Surrogate-model predictions

surrogate HSE06 run on zinc-blende InP [F-43m], nickel on the indium site beside an arsenic atom occupying an indium site finished: binding energy (positive if they attract) (between neutral defects) = 0.95 eV
ML-estimated HSE06 run on ferroelectric orthorhombic HfO2, complex of C substituting for Hf and Si on the Hf site finished: binding energy (positive if they attract) (C_Hf(0) + Si_Hf(0) → C_Hf–Si_Hf(0)) = 1.23 eV
surrogate HSE06 run on rock-salt MgO, complex of Li in place of one Mg atom and substitutional Nb on the Mg sublattice finished: binding energy evaluated at mid-gap = 0.96 eV
surrogate HSE06 run on silicon, single Na interstitial as a nearest neighbour of a single N atom replacing Si finished: binding energy with pair and constituents neutral = 1.38 eV
surrogate HSE06 run on InGaZnO4 [P2/m], In_Ga substitutional defect and Hf at a site normally held by Zn on neighbouring sites, an ordered alloy finished: defect-pair binding energy for Hf_Zn(+2) + In_Ga(0) → Hf_Zn–In_Ga(+2) = 0.03 eV
ML-HSE06 run on zinc-blende GaP [F-43m], complex of Be occupying one Ga site and an interstitial Co atom at nearest-neighbour separation finished: binding energy associated with Be_Ga(-1) + Co_i(+1) → Be_Ga–Co_i(0) = 0.73 eV
surrogate HSE06 run on α-quartz GeO2 [P3121], Ta substituting for Ge paired with a C interstitial finished: Fermi-level-dependent binding energy at mid-gap = -0.37 eV
ML-HSE06 run on wurtzite AlN, single C atom replacing N adjacent to Co at an interstitial site finished: reaction energy gain for C_N(0) + Co_i(+2) → C_N–Co_i(+2) = 1.78 eV
estimated HSE06 run on θ-Al2O3, F-on-O substitution adjacent to Nb on the Al sublattice finished: neutral complex dissociation energy = 1.26 eV
surrogate HSE06 run on HfZrO4 [Pc], one Ca atom in place of a host Zr atom immediately neighbouring the La-on-Zr substitution, an ordered alloy finished: binding energy of the +1 complex = 0.73 eV
ML-HSE06 run on baddeleyite (ZrO2), substitutional strontium on the zirconium sublattice beside an In_Zr substitution finished: binding energy (positive if they attract) (In_Zr(0) + Sr_Zr(0) → In_Zr–Sr_Zr(0)) = 0.85 eV
surrogate HSE06 run on C [Fd-3m], O on C's site next to vanadium (V, which isn't a vacancy) on C's site finished: pairing energy for (O(C)-vanadium(C))^•• from O(C)^• + vanadium(C)^• (positive = bound) = 1.98 eV
estimated HSE06 run on zinc-blende GaAs, complex of a V_Ga vacancy and a F_i interstitial finished: energy released by the reaction v_Ga(0) + F_i(-1) → v_Ga–F_i(-1) = 1.15 eV
surrogate HSE06 run on In0.5Ga0.5As, with In and Ga in alternate (001) planes (the real alloy is mostly random), aluminum at a gallium site paired with silicon replacing a gallium atom finished: binding energy in the neutral charge state = -0.03 eV
ML-estimated HSE06 run on bulk 2H-WSe2, F_Se substitutional defect in the first coordination shell of the C-on-W substitution finished: binding energy for C_W(-1) + F_Se(+1) → C_W–F_Se(0) = 1.17 eV
estimated HSE06 run on rutile SnO2, first-neighbour pair formed by Fe at an interstitial site and the As_Sn substitutional defect finished: binding energy (positive if they attract) (between neutral defects) = 1 eV
estimated HSE06 run on α-quartz SiO2, Na atom occupying a Si site paired with a Si_i interstitial finished: Fermi-level-dependent binding energy at mid-gap = 5.94 eV
surrogate HSE06 run on cubic BN, interstitial Cu next to interstitial Na finished: binding energy associated with Cu_i(-1) + Na_i(+1) → Cu_i–Na_i(0) = 1.85 eV
ML-HSE06 run on 3C-SiC, substitutional Cl on the C site next to an extra Mn atom between lattice sites finished: energy gain upon Cl_C(+1) + Mn_i(0) + e⁻ → Cl_C–Mn_i(0) = 1.01 eV
ML-predicted HSE06 run on bixbyite Y2O3, hafnium at an yttrium site next to sodium at an yttrium site finished: binding energy (positive if they attract) (Hf_Y(+1) + Na_Y(-2) → Hf_Y–Na_Y(-1)) = 0.67 eV
ML-HSE06 run on cubic BAs [F-43m], interstitial Cu in the first coordination shell of Li substituting for B finished: complex binding energy with E_F at the valence band's top = 0.93 eV
surrogate HSE06 run on diamond-cubic Ge, substitutional Si on the Ge site with a single In atom replacing Ge as its nearest neighbour finished: binding energy associated with In_Ge(-1) + Si_Ge(0) → In_Ge–Si_Ge(-1) = 0 eV
ML-predicted HSE06 run on zinc-blende AlAs, C on the Al site next to substitutional Si on the Al sublattice finished: pair binding energy at total charge +2 = -0.28 eV
ML-HSE06 run on hafnon, HfSiO4, Cl at an O site paired with Sr at a Hf site finished: E_B (neutral) = 6.44 eV